Learned estimates of DFT results for real and hypothetical materials.

When La₂O₃-SiO₂-Al₂O₃-HfO₂ glass (molar ratio 22.5:43.7:18.3:15.5) is calculated with ML-r2SCAN meta-GGA (remark: a learned potential made the glass), the static dielectric constant is 12.9.
We ran ML-RPBE on the (112) surface of LaCuRh5 (space group P4/mmm) and found that its adsorption energy of C by RPBE is 1.15 eV.
When a BeS (110) (F4̄3m)/CuInS₂ (110) (I4̄2d) junction is calculated with ML-r2SCAN+rVV10 with HSE06 band edges, the valence offset (film less substrate) is -1.34 eV.
We ran ML-r2SCAN+rVV10 on bilayer TaPtSe₅ (remark: this method failed a lab check) and found that its work of separation is 0.352 J/m².
We ran ML-r2SCAN+rVV10 on RuGa₂ (001) (Fddd) deposited on Ta (110) (Im3̄m) (remark: this method failed a lab check) and found that its work of separation is 4.53 J/m².
We ran ML-r2SCAN with HSE06's shift on HfO₂-Ta₂O₅-Sc₂O₃ glass (molar ratio 90.7:6:3.3) (remark: a learned potential made the glass; this method failed a lab check) and found that its estimated Tauc gap is 5.12 eV.
We ran ML-r2SCAN meta-GGA on TaNbTe₂S₈ (space group #1) (at 300 K) and found that its isotopically pure lattice thermal conductivity is 2.51 W/(m K).
When La₀.₅₆Ti₀.₄₄O₁.₂₁N₀.₃₄ glass is calculated with ML-r2SCAN+rVV10 (remark: a learned potential made the glass), the Young's modulus is 95 GPa.
We ran ML-HSE06+D3 on NaLiBrCl (space group #1) and found that its energy of formation is -1.84 eV per atom.
When C₁₆H₂₀Cl₂N₄O₄ (space group #5) is calculated with ML-r2SCAN+rVV10, the mean electron mass is 6.6 electron masses.
When intermetallic Mg₃Ga₁₁ (space group #71) is calculated with ML-r2SCAN meta-GGA, the estimated band gap is 0.00 eV.
We ran ML-r2SCAN meta-GGA on As₄₃Ge₃₅Te₂₂ glass (remark: a learned potential made the glass) and found that its static dielectric constant is 23.0.
We ran ML-r2SCAN meta-GGA on ZrWB₂ (zirconium tungsten boride) (space group #63) and found that its bulk modulus is 265 GPa.
We ran ML-HSE06 hybrid DFT on YBO₃ (yttrium borate) (space group #167) and found that its estimated band gap is 6.93 eV.
We ran ML-r2SCAN meta-GGA on V₃Zn₃O (vanadium zinc oxide) (space group #227) and found that its resistivity at 300 K is 125 μΩ cm.
When P4/nmm SnO(001) on Amm2 BaTiO3(100) is calculated with ML-r2SCAN+rVV10 (remark: this method failed a lab check), the work of separation is 0.53 J/m².
When the (010) face of Rh₅AlP₆ (rhodium aluminum phosphide) (space group #47) is calculated with an ML model of the study of adsorption in HSE06 (starting from r2SCAN+rVV10's structures), the adsorption energy of H by HSE06 is -0.48 eV.
We ran ML-r2SCAN+rVV10 with HSE06 band edges on monolayer BiOCl on Os(10-10) (remark: this method failed a lab check) and found that its electron barrier is -0.22 eV.
We ran ML-r2SCAN+U on Rb₄Co₃F₁₀ (rubidium cobalt fluoride) (space group #11) and found that its energy of formation is -2.70 eV per atom.
When ScTaNiRu (space group F-43m) is calculated with ML-r2SCAN meta-GGA, the plasma frequency is 3.34 eV.
When B incorporated on the Se sublattice (B(Se)) in Si₃GeSe₄ (space group #6) is calculated with ML-HSE06 hybrid DFT (remark: further charges may be stable), the transition level above valence band (0/-1) is 0.21 eV.
When Pb₄₄Ge₂₈Se₂₂Sb₆ glass is calculated with ML-r2SCAN meta-GGA (remark: a learned potential made the glass), the static dielectric constant is 31.4.
When the intermetallic Tc₃Pt (0001) surface (space group #166) is calculated with an ML model of the study of adsorption in HSE06+D4 (starting from r2SCAN's structures), the adsorption energy of O by HSE06+D4 is -0.04 eV.
When C₁₄H₁₇IO₃ (space group #2) is calculated with ML-HSE06 hybrid DFT, the estimated band gap is 4.34 eV.
When KF (100) (Fm3̄m) deposited on InSe (0001) (R3m) is calculated with ML-r2SCAN+rVV10 (remark: this method failed a lab check), the work of separation is 0.20 J/m².
When the Sc₄SiC₄ (101̄0) surface (space group #186) is calculated with ML-r2SCAN meta-GGA, the ionization potential is 3.41 eV.
We ran ML-r2SCAN meta-GGA on Sb₃O₄F (space group #9) and found that its hole mass is 3.5 m_e.
We ran ML-r2SCAN+rVV10 on Ir (001)/Ta₂C (011̄1) (anti-CdI2 structure) (remark: this method failed a lab check) and found that its work of separation is 5.43 J/m².
When RbBr₂Rh (space group #62) is calculated with ML-r2SCAN meta-GGA, the energy of formation is -1.02 eV per atom.
We ran ML-r2SCAN with HSE06 band edges on a Pt₅Ga₃/4H-SiC (0001) Schottky contact (remark: this method failed a lab check) and found that its electron barrier is 1.78 eV.
When the Cs₂Sb₂O(PO₄)₂ (110) surface (space group #2) is calculated with ML-r2SCAN meta-GGA, the ionization potential is 5.48 eV.
We ran ML-r2SCAN meta-GGA on Si solute in hcp Co at 450 K and found that its free energy of segregation to grain boundaries is -0.27 eV.